Estimates from a network trained on simulations for known or invented materials

ML-r2SCAN+rVV10 run on amorphous Ba55Al45 oxide (remark: a learned potential made the glass) finished: cation coordination number (mean) = 5.42
ML-r2SCAN+rVV10 run on amorphous tungsten germanium indium oxide (W0.55Ge0.25In0.2O2.45) (remark: a learned potential made the glass) finished: cation coordination number (mean) = 4.94
ML-r2SCAN+rVV10 run on a-Y-Mg-O (cation ratio Y:Mg = 95:5) (remark: a learned potential made the glass) finished: cation coordination number (mean) = 5.94
ML-r2SCAN+rVV10 run on amorphous Fe81Ti15La4 oxide (remark: a learned potential made the glass) finished: cation coordination number (mean) = 5.22
ML-r2SCAN+rVV10 run on amorphous Sn63Zn25Ga12 oxide (remark: a learned potential made the glass) finished: cation coordination number (mean) = 5.39
ML-r2SCAN+rVV10 run on amorphous silicon calcium aluminum oxide (Si0.4Ca0.3Al0.3O1.55) (remark: a learned potential made the glass) finished: cation coordination number (mean) = 4.72
ML-r2SCAN+rVV10 run on amorphous aluminum tantalum phosphorus oxide (Al0.63Ta0.23P0.14O1.87) (remark: a learned potential made the glass) finished: cation coordination number (mean) = 4.70
ML-r2SCAN+rVV10 run on amorphous Al55Hf33Si12 oxynitride with 50% N (remark: a learned potential made the glass) finished: cation coordination number (mean) = 4.75